Learned estimates of DFT results for materials that may not exist (not calculations):

Calculations on amorphous Zn₀.₅₇In₀.₂₄Nb₀.₁₉O₁.₄₀₅ with ML-r²SCAN+rVV10 (remark: a learned potential made the glass) yield a density of 5.8 g/cm³. With ML-r²SCAN, we obtain for amorphous Ge₀.₅₃Zn₀.₃₉Mg₀.₀₈O₁.₅₃ (remark: a learned potential made the glass) a static dielectric constant of 10. Calculations on Sm₂SiO₅ (P2₁/c) with ML-r²SCAN yield a static dielectric constant of 13. Calculations on AgGa₂O₂(AsO₄) (C2/c) with ML-r²SCAN yield a hole mass of 10 m_e. Calculations on YAu2Sb2 (Ia-3d) with ML-r²SCAN yield a mean linear thermal expansion at 300 K of 17 ppm/K. Calculations on Na₂CdGeS₄ (I4̄2m) with ML-r²SCAN+rVV10 yield a formation energy of -0.9 eV/atom. With ML-r²SCAN+rVV10, we obtain for ordered Ba₀.₅SrCa₀.₅LaSb₆ (P4/mmm) a plasma frequency of 5.1 eV. With ML-r²SCAN, we obtain for Zr4NS (I41md) a predicted band gap of 0.0 eV.